Estimates for ideal, clean interfaces

When I4/mcm W2B(001) on Pnma CaTiO3(010) is calculated with estimated r2SCAN+rVV10 (remark: this method failed a lab check: work of separation), the work of separation is 3.8 J/m².
When V2AlC (0001) grown on LaPd3 (111) is calculated with estimated r2SCAN+rVV10, the work of separation is 3.6 J/m².
We ran estimated r2SCAN+rVV10 on Ca (100) grown on Al (100) and found that its work of separation is 1.7 J/m².
When RuO2 (100) grown on BeSe (110) is calculated with estimated r2SCAN+rVV10 (remark: this method failed a lab check: work of separation), the work of separation is 1.2 J/m².